Estimates for ideal, clean interfaces

At the ML-r2SCAN+rVV10 level, the interface between La(111) and IrSi(011) (remark: this method has passed no lab check, and failed one on pairs that react) shows a work of separation of 3.4 J/m2.